The following values are all machine-learning estimates of the named functional's results, rather than calculations or measurements. Some random noise has been added.

For the relaxed film-substrate work of separation of an overlayer of Na(110) on ruthenium diboride-type OsB2(110) with H at a dose of 9.0e14 cm^-2 at the buried interface (remark: not checked against measurements), ML-r2SCAN yields about 1.2 J/m2.
Within the ML-HSE06 approximation, the complex binding energy (sum of the two neutral formation energies minus that of the neutral pair) for substitutional Co on the Si site and the H interstitial side by side in SiGe (F-43m) takes the value about 2.12 eV.
With exchange and correlation described by ML-r2SCAN+rVV10, the work of adhesion (energy per area to part the interface into relaxed surfaces, leaving the impurity where the energy is lower) for the interface between Mo(110) and Sc2O3(110) (bixbyite structure) containing 2.9e14 F atoms per square centimetre (remark: this method failed a lab check: a work of adhesion's change between two substrates) is 1.6 J/m2.
For Ta at an interstitial site held at a cluster of four Ga substituted next to a vacancy in germanium, we find the ML-HSE06 interstitial trapping energy (energy before capture minus energy after, neutral charge states throughout) to be 2.3 eV.
The value we adopt for the ML-HSE06 pair dissociation energy (energy needed to split the neutral pair into isolated neutral defects) of the nearest-neighbour configuration of Au substituting for Y and an extra Zn atom between lattice sites in bixbyite Y2O3 is about 6.5 eV.
ML-HSE06 predicts the defect-pair binding energy (all species neutral, positive for attraction) for Cu substituting for Ge adjacent to a single Pd atom replacing Ge in germanium to be about 0.7 eV.
In ML-r2SCAN+rVV10, the relaxed work of separation (cost per unit area of detaching the film, with the impurity on the more favourable face) associated with Pd(001) deposited over 1.2e15 O atoms per square centimetre on polar orthorhombic hafnia-type ZrO2(110) (remark: this method failed a lab check: a work of adhesion's change between two substrates) is 0.6 J/m².
The ML-r2SCAN prediction for the segregation energy per atom (most stable interface position minus a position inside the semiconductor) of interstitial Au at the interface of Ge(111) with an overlayer of Ni3Si (Cu3Au type) (remark: an idealized interface) is about -2.91 eV.
For reference, the ML-HSE06 interstitial-to-cluster binding energy for Ge containing interstitial Au attached to the MgV complex (remark: all defects neutral) is 3.7 eV.
Q: What is the ML-r2SCAN interface segregation energy for N substituting for Ge at the interface between Ca5Si3 and Ge(001) (remark: an idealized interface)? A: -2.2 eV.
With exchange and correlation described by ML-HSE06, the binding energy (cost of moving the two defects far apart, all species neutral) for P at a site normally held by Ge with one Ta atom in an interstitial position as its nearest neighbour in GeO2 (P3121) is 0.63 eV.
The entry for a single Ag interstitial in the first coordination shell of the Ta_Si substitutional defect in silicon (remark: all defects neutral) records the ML-HSE06 pair binding energy as about 1.1 eV.
The ML-r2SCAN number for the work of separation after relaxation of Ag(111) deposited over O at an areal density of 7.1 nm^-2 on pseudobrookite-type Ta3N5(110) (remark: not checked against measurements) is 0.89 J/m2.
Method: ML-HSE06; property: binding energy (energy released when two neutral defects form a neutral pair); structure: SnO2 (P42/mnm) with an interstitial Hf atom sitting right next to Al at a site normally held by Sn; value: 4.9 eV.
We consider substitutional B at the Si(111) face beneath a layer of HfH2 (remark: an idealized interface), for which the ML-r2SCAN interface segregation energy is -0.85 eV.
We consider an interstitial vanadium atom at the junction of Ta2Ni and Ge(001) (remark: an idealized interface), for which the ML-r2SCAN segregation energy (final minus initial energy as the dopant leaves the semiconductor interior for the best interface site) is about -3.25 eV.
Modelling Ti-ended 211 MAX-type Ti2AlN(0001) covered first with S at 5.2 atoms per nm² and then with Nb(110) (remark: this method has passed no lab check, and failed one on pairs that react) with ML-r2SCAN+rVV10, one finds that the impurity-modified work of separation is about 2.91 J/m².
